Approximate values from a learned model.

NbRhBa [P-62m, no. 189]
functional: ML-r²SCAN
max. plasma freq.: 3.7 eV

a-Nb18.37Ti10.84Ta0.9O69.88
functional: ML-r2SCAN with HSE06's shift
remark: a learned potential made the glass; this method failed a lab check
index of refraction (n) for 633 nm light: 2.26

Cs3UCoCu2S9 [C2/c, no. 15]
functional: ML-HSE06
estimated spin-orbit-corrected direct band-gap energy: 1.4 eV

Hf16Co3Cu4Ir9 [P-62m, no. 189]
functional: ML-r²SCAN
Fermi-level density of states: 0.48 per eV per atom